# Neural-network predictions for materials that may not exist

Calculations on P42/mnm TiO2(100) on P4/nmm BaHBr(001), fit 2 with ML-r2SCAN+rVV10 with HSE06 band edges yield a valence band offset ΔE$_v$ (positive if lower in the substrate) of -1.79 eV.
Calculations on Fm-3m SrCl2(111) on Ima2 Sr2In2O5(100) with ML-r2SCAN+rVV10 with HSE06 band edges yield a valence band offset ΔE$_v$ (positive if lower in the substrate) of -2.24 eV.
With ML-r2SCAN+rVV10 with HSE06 band edges, we obtain for cubic Si(100) grown on rhombohedral KHoS$_2$(10$\bar{1}$4) (remark: 4f levels left out) a valence band offset ΔE$_v$ (positive if lower in the substrate) of 1.86 eV.
Calculations on hexagonal Li$_3$P(0001) grown on orthorhombic Te$_2$SO$_7$(010) with ML-r2SCAN+rVV10 with HSE06 band edges yield a valence band offset ΔE$_v$ (positive if lower in the substrate) of 4.03 eV.
Calculations on orthorhombic YF$_3$(101) grown on rhombohedral Ga$_2$O$_3$(10$\bar{1}$1) with ML-r2SCAN+rVV10 with HSE06 band edges yield a valence band offset ΔE$_v$ (positive if lower in the substrate) of -2.33 eV.
Calculations on rhombohedral Bi$_2$Te$_2$S(0001) grown on pyrochlore La$_2$Zr$_2$O$_7$(110) with ML-r2SCAN+rVV10 with HSE06 band edges yield a valence band offset ΔE$_v$ (positive if lower in the substrate) of 1.27 eV.
Calculations on cubic AgBr(100) grown on rhombohedral CuRhO$_2$(01$\bar{1}$2) with ML-r2SCAN+rVV10 with HSE06 band edges yield a valence band offset ΔE$_v$ (positive if lower in the substrate) of -0.32 eV.
Calculations on trigonal SnS$_2$(0001) grown on trigonal Ho$_2$O$_2$Se(0001) with ML-r2SCAN+rVV10 with HSE06 band edges (remark: 4f levels left out) yield a valence band offset ΔE$_v$ (positive if lower in the substrate) of -2.01 eV.
Calculations on orthorhombic KO(110) grown on orthorhombic MoO$_3$(100) with ML-r2SCAN+rVV10 with HSE06 band edges yield a valence band offset ΔE$_v$ (positive if lower in the substrate) of 2.10 eV.
Calculations on P-3m1 SnS2(0001) on Fdd2 Au2O3(010) with ML-r2SCAN+rVV10 with HSE06 band edges yield a valence band offset ΔE$_v$ (positive if lower in the substrate) of -0.59 eV.
With ML-r2SCAN+rVV10 with HSE06 band edges, we obtain for orthorhombic BaSiO$_3$(001) grown on trigonal SrMg$_2$As$_2$(0001) a valence band offset ΔE$_v$ (positive if lower in the substrate) of -3.87 eV.
Calculations on scheelite CaWO$_4$(101) grown on tetragonal Pb$_2$ZrTiO$_6$(110) [perovskite (100)] with ML-r2SCAN+rVV10 with HSE06 band edges yield a valence band offset ΔE$_v$ (positive if lower in the substrate) of -1.79 eV.
With ML-r2SCAN+rVV10 with HSE06 band edges, we obtain for Fm-3m LiI(100) on C2/m SrBi2O4(100) a valence band offset ΔE$_v$ (positive if lower in the substrate) of 0.38 eV.
With ML-r2SCAN+rVV10 with HSE06 band edges, we obtain for monoclinic YNbO$_4$(010) grown on tetragonal AgLaOS(001) a valence band offset ΔE$_v$ (positive if lower in the substrate) of -3.68 eV.
Calculations on tetragonal BaS$_3$(100) grown on cubic LiBr(100) with ML-r2SCAN+rVV10 with HSE06 band edges yield a valence band offset ΔE$_v$ (positive if lower in the substrate) of 1.32 eV.
With ML-r2SCAN+rVV10 with HSE06 band edges, we obtain for cubic ZnAl$_2$O$_4$(100) grown on cubic CaS(100), lattice match 2 a valence band offset ΔE$_v$ (positive if lower in the substrate) of -2.04 eV.